ML-r²SCAN gives MgCr2AlGe2 (space group P4mm, no. 99) an elastic stiffness constant C13 of 41 GPa.